Calculated results with some random noise added

| crystal | symmetry | case | method | remark | result |
|---|---|---|---|---|---|
| monoclinic HfO2 | - | Al on the Hf sublattice and F on the O sublattice on neighbouring sites | approximate HSE06 | the host may rearrange around Al_Hf–F_O(+2); the host may rearrange around Al_Hf(+1) | pair binding energy (Al_Hf(+1) + F_O(+1) → Al_Hf–F_O(+2)) 0.4 eV |
| quartz (SiO2) | P3221 | nearest-neighbor pair of a K_i interstitial and B in place of one Si atom | approximate HSE06 | - | binding energy at E_F = the valence band's top 0.57 eV |
| 4H-SiC | P63mc | substitutional B on the Si site as a nearest neighbour of the Al_Si substitutional defect | approximate HSE06 | - | complex binding energy, Al_Si(-1) + B_Si(0) → Al_Si–B_Si(-1) 0.44 eV |
| α-quartz GeO2 | - | F on the O sublattice as a nearest neighbour of the F-on-O substitution | approximate HSE06 | - | binding energy associated with F_O(-1) + F_O(+1) → F_O–F_O(0) 1.88 eV |
| wurtzite GaN | - | Be on the Ga sublattice and the Be_i defect side by side | approximate HSE06 | - | binding energy when E_F lies at mid-gap 2.35 eV |
| c-Si | - | B replacing a Si atom next to Te in place of one Si atom | approximate HSE06 | - | defect-pair binding energy for B_Si(-1) + Te_Si(+1) → B_Si–Te_Si(0) 0.98 eV |